Surrogate-model predictions

Compound	Symmetry	Case	Theory	Result
h-BN	-	nearest-neighbour configuration of one Cl atom in an interstitial position and the B vacancy	ML-estimated HSE06	binding energy (attraction positive) for v_B(-1) + Cl_i(0) → v_B–Cl_i(-1) 6.03 eV
monoclinic ZrO2	P21/c	complex of C at an O site and a Zn atom occupying a Zr site	ML-HSE06	energy gain upon C_O(+4) + Zn_Zr(-2) → C_O–Zn_Zr(+2) 3.7 eV